Rough figures, taken from calculations and perturbed at random

monoclinic HZO [Pc, No. 7], defect pair of substitutional Sc on the Hf site and substitutional Mg on the Hf site, ordered arrangement of the alloy atoms by approximate HSE (remark: the host may rearrange around Mg_Hf–Sc_Hf(+2); the host may rearrange around Mg_Hf(+1); a lower state of Mg_Hf(+1) may be missing; the host may rearrange around Sc_Hf(+1)) → pairing energy (energy released on pairing) for Fermi level at the host's own trapped hole's level 1.26 eV
tetragonal SrTiO3 [I4/mcm], Fe on Ti's site next to a vacancy of O by approximate HSE (remark: sensitive to the host's soft mode; the perfect host can distort, which the reference lacks) → trap level Et − Ev (4+/3+) 0.12 eV
zinc-blende boron nitride, Ag_i migration, singly positive by approximate r²SCAN → migration energy (Em) for three-dimensional transport 1.88 eV
zircon-type hafnium silicate, Br_i migration, singly positive by approximate r²SCAN → migration energy along [0 0 1] 0.58 eV